Learned estimates of DFT results for possibly hypothetical materials (not simulated directly).

tetragonal InGaP₂(100) [zincblende (110)]/apatite Ca₅P₃O₁₂F(112̄0) junction by ML-r2SCAN+rVV10 with HSE06 band edges -> valence offset (film less substrate) 3.09 eV
monoclinic AlGa₃N₄(010) [wurtzite (11-20)]/zinc-blende AlSb(110) junction by ML-r2SCAN+rVV10 with HSE06 band edges -> valence offset (film less substrate) -1.83 eV
orthorhombic GeS(100)/perovskite YScO₃(001) junction, lattice match 4 by ML-r2SCAN+rVV10 with HSE06 band edges -> valence offset (film less substrate) 2.29 eV
tetragonal AgGaS₂(101)/cubic CdS(110) junction, lattice match 2 by ML-r2SCAN+rVV10 with HSE06 band edges -> valence offset (film less substrate) 0.42 eV
cubic BaZrO₃(110)/rhombohedral GeTe(112̄0) junction by ML-r2SCAN+rVV10 with HSE06 band edges -> valence offset (film less substrate) -3.52 eV
orthorhombic RuSb₂(010)/cubic TbNiSb(110) junction by ML-r2SCAN+rVV10 with HSE06 band edges (remark: 4f levels left out) -> valence offset (film less substrate) -0.45 eV
orthorhombic Si₂N₂O(010)/TiO₂(101) [I4₁/amd] junction by ML-r2SCAN+rVV10 with HSE06 band edges -> valence offset (film less substrate) 1.39 eV
orthorhombic Si₂N₂O(110)/rhombohedral RbHoSe₂(101̄4) junction by ML-r2SCAN+rVV10 with HSE06 band edges (remark: 4f levels left out) -> valence offset (film less substrate) -1.53 eV
P2/c MgWO4(010) on P63/mmc WS2(0001) by ML-r2SCAN+rVV10 with HSE06 band edges -> valence offset (film less substrate) -2.49 eV
orthorhombic BaTiO₃(100)/cubic GaN(110) junction, lattice match 4 by ML-r2SCAN+rVV10 with HSE06 band edges -> valence offset (film less substrate) -1.24 eV
cubic SrF₂(110)/TiO₂(112) [I4₁/amd] junction by ML-r2SCAN+rVV10 with HSE06 band edges -> valence offset (film less substrate) -1.48 eV
cubic NaCl(100)/rhombohedral InBO₃(101̄1) junction by ML-r2SCAN+rVV10 with HSE06 band edges -> valence offset (film less substrate) -0.18 eV
orthorhombic PtO₂(100)/cubic BaSnO₃(100) junction by ML-r2SCAN+rVV10 with HSE06 band edges -> valence offset (film less substrate) 0.71 eV
cubic Gd₂O₃(110)/post-perovskite CaPtO₃(110) junction by ML-r2SCAN+rVV10 with HSE06 band edges (remark: 4f levels left out) -> valence offset (film less substrate) -1.06 eV
F-43m InP(110) on R-3m RbTmS2(10-14) by ML-r2SCAN+rVV10 with HSE06 band edges (remark: 4f levels left out) -> valence offset (film less substrate) 0.88 eV
pyrochlore La₂Zr₂O₇(110)/cubic SnF₃(110) junction, lattice match 2 by ML-r2SCAN+rVV10 with HSE06 band edges -> valence offset (film less substrate) -0.19 eV
rhombohedral GaF₃(011̄2)/cubic SrTe(100) junction by ML-r2SCAN+rVV10 with HSE06 band edges -> valence offset (film less substrate) -6.18 eV
cubic NaBr(100)/cubic RbI(110) junction by ML-r2SCAN+rVV10 with HSE06 band edges -> valence offset (film less substrate) -0.73 eV
monoclinic As₂Te₃(001)/orthorhombic PbZrO₃(001) junction by ML-r2SCAN+rVV10 with HSE06 band edges -> valence offset (film less substrate) 1.49 eV
R-3m Bi2GeTe4(0001) on P63/mmc MoSe2(0001), fit 2 by ML-r2SCAN+rVV10 with HSE06 band edges -> valence offset (film less substrate) 0.16 eV
tetragonal BaTiO₃(110)/cubic LaAlO₃(110) junction by ML-r2SCAN+rVV10 with HSE06 band edges -> valence offset (film less substrate) 0.00 eV
orthorhombic Ba₅Sb₄(100)/monoclinic Al₂O₃(100) junction by ML-r2SCAN+rVV10 with HSE06 band edges -> valence offset (film less substrate) 3.67 eV
antifluorite Mg₂Si(111)/trigonal Nd₂O₂Se(0001) junction by ML-r2SCAN+rVV10 with HSE06 band edges (remark: 4f levels left out) -> valence offset (film less substrate) 2.01 eV
orthorhombic OsAs₂(001)/hexagonal WSe₂(0001) junction by ML-r2SCAN+rVV10 with HSE06 band edges -> valence offset (film less substrate) 0.26 eV